A fitted model's guesses for real and hypothetical materials (not simulated directly).

Compound; Space group; System; Method; Remark; (0/-1) defect level above the top of the valence band [eV]
V₂WO₈; Cm, No. 8; carbon-on-oxygen substitution; ML-r2SCAN with HSE06 band edges; further charges may be stable; 2.5
Al₂SiO₅; P1̄, No. 2; magnesium-on-aluminum substitution; ML-HSE06 hybrid DFT; further charges may be stable; 0.7